Estimates, from a fitted model

Table. ML-estimated volume per atom [Å³/atom].
FeF1.8Cl0.2: 12.83
CaH10O2SSr4: 13.54
Ir12P7Yb2: 14.64
H2Yb5B3O13: 10.63
InSr2Te5Y: 33.6
K2S4TaTl: 28.6
Ca2PbSe4: 27.2
FeNaP2S7 (#14): 22.3
Ga2Ge3H6O12: 11.32
KMgO4V: 15.10
Fe2S7Se2: 20.5
ordered Na0.5Rb0.5SrO4: 15.69
CuEu2IrO6: 12.07
Cl11Mo3O2: 24.3
F4Li2O2W: 11.19
F12MgO4Sb2Se2: 14.69
AsMgMo2O8: 14.22
K5Sb3O3F14: 16.21
Dy0.3Tb0.7: 31.7
Na2Zr2O5: 13.37
Li2Se4SiZn: 22.5